# ML estimates for real and hypothetical materials (not first-principles results)

When NaSr2CaZn4O8 in No. 139 is calculated with ML-r2SCAN, the predicted VBM–CBM gap is 0.0 eV.

We ran ML-r2SCAN+rVV10 on Ba2Sc2SnSe5 in P-1 and found that its predicted VBM–CBM gap is 0.2 eV.

We ran ML-r2SCAN on LaGe3N5 in No. 8 and found that its predicted VBM–CBM gap is 2.7 eV.

When CaPd2Co9 in I41/amd is calculated with ML-r2SCAN, the predicted VBM–CBM gap is 0.0 eV.

We ran ML-r2SCAN on TaOsIrBa in No. 160 and found that its predicted VBM–CBM gap is 0.0 eV.

When Ca3Cu4Ga7 in No. 12 is calculated with ML-r2SCAN, the predicted VBM–CBM gap is 0.0 eV.

When Y3Mg3Rh2Ag in No. 189 is calculated with ML-r2SCAN, the predicted VBM–CBM gap is 0.0 eV.

We ran ML-r2SCAN on NaLaPo2 in R-3m and found that its predicted VBM–CBM gap is 1.6 eV.

We ran ML-r2SCAN+rVV10 on C8H10U2O3 in No. 9 and found that its predicted VBM–CBM gap is 1.5 eV.

When La4SbP2 in No. 122 is calculated with ML-r2SCAN+rVV10, the predicted VBM–CBM gap is 0.0 eV.

When V15Fe10AsPd in No. 3 is calculated with ML-r2SCAN, the predicted VBM–CBM gap is 0.0 eV.

We ran ML-PBEsol on V2CrPd8 in No. 12 and found that its predicted VBM–CBM gap is 0.0 eV.

When Rh9Ge in No. 123 is calculated with ML-PBEsol, the predicted VBM–CBM gap is 0.0 eV.

We ran ML-r2SCAN+rVV10 on Na3BBi2 in No. 72 and found that its predicted VBM–CBM gap is 0.3 eV.

When Pd6Ag5Ga in Immm is calculated with ML-r2SCAN, the predicted VBM–CBM gap is 0.0 eV.

When HgMo3Ge6 in C2/m is calculated with ML-r2SCAN+rVV10, the predicted VBM–CBM gap is 0.0 eV.

We ran ML-r2SCAN+rVV10 on ordered BaSr0.5Ca0.5MnS3 in No. 15 and found that its predicted VBM–CBM gap is 2.0 eV.

When Sc7TeS7 in No. 107 is calculated with ML-r2SCAN, the predicted VBM–CBM gap is 0.0 eV.

When BiZr7Si7BO32 in No. 25 is calculated with ML-r2SCAN+rVV10, the predicted VBM–CBM gap is 1.4 eV.

We ran ML-r2SCAN+rVV10 on ordered K1.5Rb1.5VTe3S in No. 1 and found that its predicted VBM–CBM gap is 0.8 eV.

When Mg3Pd4Sn2 in No. 164 is calculated with ML-r2SCAN, the predicted VBM–CBM gap is 0.0 eV.

We ran ML-r2SCAN on Rb2(O2)F6 in No. 1 and found that its predicted VBM–CBM gap is 1.6 eV.

When NbAl12GaIr10 in No. 107 is calculated with ML-r2SCAN, the predicted VBM–CBM gap is 0.0 eV.

When Lu4AlSbO9 in No. 41 is calculated with ML-r2SCAN, the predicted VBM–CBM gap is 3.5 eV.

When nickel metasilicate (NiSiO3) in No. 70 is calculated with ML-SCAN, the predicted VBM–CBM gap is 2.3 eV.

We ran ML-r2SCAN+rVV10 on AgVCl4 in No. 13 and found that its predicted VBM–CBM gap is 0.6 eV.

When YSnSi in No. 189 is calculated with ML-r2SCAN, the predicted VBM–CBM gap is 0.0 eV.

When LaRhTiS5 in No. 55 is calculated with ML-r2SCAN+rVV10, the predicted VBM–CBM gap is 0.4 eV.

When Sc2Ru2Al in No. 147 is calculated with ML-r2SCAN, the predicted VBM–CBM gap is 0.0 eV.

We ran ML-r2SCAN+rVV10 on CdAl2Se4 in R-3m and found that its predicted VBM–CBM gap is 1.0 eV.

When Y6GaAs2Se3 in C2/m is calculated with ML-r2SCAN, the predicted VBM–CBM gap is 0.0 eV.

When ZnBe2Se3 in No. 131 is calculated with ML-r2SCAN+rVV10, the predicted VBM–CBM gap is 2.7 eV.